* ZnBeO2 (R-3m): ML-DFT-r2SCAN ΣI_IR 3125 km/mol
* C5F12CuIN2S (P-1): ML-r²SCAN+rVV10 and r²SCAN ΣI_IR 6067 km/mol
* WCe3O6 (P-1): ML-r²SCAN and HSE06 ΣI_IR 10320 km/mol
* ZnLa2S4 (Fd-3m): ML-DFT-r2SCAN ΣI_IR 3396 km/mol
* Ti2CaZnN4 (P4mm): ML-DFT-r2SCAN ΣI_IR 14617 km/mol
* CuCoAs2O7 (P1): ML-r²SCAN+U and HSE06 ΣI_IR 6906 km/mol
* Ba4Sr8Cd3As7P3 (C2/c): ML-r²SCAN+rVV10 and r²SCAN ΣI_IR 6669 km/mol
* CoCaO3 (P-1): ML-r²SCAN+U and HSE06 ΣI_IR 3506 km/mol
* Hf2ZrO6 (P-42_1c): ML-DFT-r2SCAN ΣI_IR 10988 km/mol
* Ti2CaBaN4 (P2_1/c): ML-DFT-r2SCAN ΣI_IR 13398 km/mol
* CsGa5O8 (C2/m): ML-DFT-r2SCAN ΣI_IR 8400 km/mol
* AgGd3O6 (P2/m): ML-DFT-r2SCAN ΣI_IR 7439 km/mol